Machine-learning estimates, not calculations

Formula	Symmetry	System	Method	Result
cubic BAs	-	In on the B sublattice paired with interstitial H at nearest-neighbour distance	ML-HSE06	binding energy of the complex formed via In_B(0) + H_i(-1) → In_B–H_i(-1) 0.18 eV
bulk 2H-MoS2	-	1NN complex of substitutional Cl on the S site with the P-on-Mo substitution	surrogate HSE06	binding energy (positive if they attract) (Fermi level at the conduction band's bottom) 0.45 eV
MgO	Fm-3m	Zr_Mg substitutional defect directly beside interstitial Cu	ML-HSE06	binding energy (positive if they attract) (Zr_Mg(0) + Cu_i(0) → Zr_Mg–Cu_i(0)) 1.25 eV
rutile SnO2	-	interstitial C beside substitutional Cd on the Sn sublattice	ML-predicted HSE06	energy released by the reaction Cd_Sn(-1) + C_i(+4) → Cd_Sn–C_i(+3) 3.28 eV
β-Ga2O3	-	V_Ga defect immediately neighbouring substitutional Mo on the Ga site	ML-predicted HSE06	binding energy (attraction positive) for Mo_Ga(+1) + v_Ga(-3) → Mo_Ga–v_Ga(-2) 1.54 eV
monoclinic HfO2	P21/c	complex of Te at an O site and a V_Hf vacancy	surrogate HSE06	binding energy associated with Te_O(+4) + v_Hf(0) → Te_O–v_Hf(+4) 8.21 eV
monoclinic ZrO2	P21/c	substitutional Lu on the Zr site in the first coordination shell of one Li atom in place of a host Zr atom	ML-estimated HSE06	binding energy for E_F pinned at mid-gap -0.41 eV
C	Fd-3m	H_i-Li_i pair	ML-HSE06	binding energy at E_F = the valence band's top -0.36 eV